RhPd4Zn5 (P4/mmm, #123) by ML-DFT-r2SCAN → ω_p 5.6 eV
ZrH2(101)/MgAl2O4(100) contact by ML-r2SCAN+rVV10 with HSE06 band edges (remark: this method failed a lab check) → Φ_Bn 2.7 eV
In0.375Al0.1875Ga0.4375As–In0.1875Al0.25Ga0.5625As0.3125Sb0.6875 heterointerface, pseudomorphic on InP(001) by ML-HSE06 + spin-orbit coupling (remark: this method failed a lab check) → valence band offset ΔE_v (positive if lower in In0.1875Al0.25Ga0.5625As0.3125Sb0.6875) -0.6 eV
Mg2Rh5ZnP2 (P4/mbm) by ML-DFT-r2SCAN → estimated bandgap energy 0.0 eV
AlN (F-43m, #216), antisite N on the Al sublattice, in the growth that favours it most by ML-r2SCAN with HSE06 band edges (remark: further charges may be stable) → formation energy (E_F = E_g/2) 8.4 eV
Cr9Ag17AsO40 (P-3m1) by ML-DFT-r2SCAN → estimated bandgap energy 0.0 eV
AuAlSe2 (C2/m) by ML-DFT-HSE06 → high-frequency dielectric constant 6.4
Mg5Se4S (Immm, #71), Sb atom occupying a Mg lattice site, in the growth that favours it most by ML-r2SCAN with HSE06 band edges (remark: further charges may be stable) → formation energy (E_F = E_g/2) 1.0 eV